Approximate values from a learned model (not calculations)

crystal; symmetry; theory; result
orthorhombic ordered AgSe0.5S1.5; P212121, No. 19; ML-r²SCAN; m_h 1.6 mₑ
LiZrSiSnTeSe3; C2/c; ML-r²SCAN; m_h 0.5 mₑ
K2PbMnBr6; R3; ML-r2SCAN+U+rVV10; m_h 1.8 mₑ
KRbTl4Cd2Cl10; P1; ML-r2SCAN+rVV10; m_h 1.9 mₑ
triclinic Mn13H10BrAs3O; P-1, No. 2; ML-r2SCAN+rVV10; m_h 4 mₑ
CsHClF; Pm; ML-r2SCAN+rVV10; m_h 4 mₑ
trigonal Rb6Mn2Cu2Cl13; P3m1, No. 156; ML-r2SCAN+U+rVV10; m_h 4 mₑ
rhombohedral HgP2; R3m, No. 160; ML-r2SCAN+rVV10; m_h 0.3 mₑ
monoclinic C3H7N4I; C2/c, No. 15; ML-r2SCAN+rVV10; m_h 5 mₑ
monoclinic CsRh2F7; C2/c, No. 15; ML-r²SCAN; m_h 10 mₑ
triclinic BiMg3Al5Te9; P1, No. 1; ML-r²SCAN; m_h 1.3 mₑ
triclinic NaLuP2S6; P-1, No. 2; an ML model of a calculation of effective masses (r2SCAN on HSE06+D3's structure, without spin-orbit coupling); average hole effective mass 2.0 mₑ
hexagonal Sc(BF4)3; P63/m, No. 176; ML-r²SCAN; m_h 27 mₑ
Sr3BaPa2P6; C2/m; ML-r²SCAN; m_h 1.4 mₑ
Ba7BiH12Cl5; P-1; ML-r²SCAN; m_h 2.5 mₑ
monoclinic C8H4Cu3N7; C2/c, No. 15; ML-r2SCAN+rVV10; m_h 5 mₑ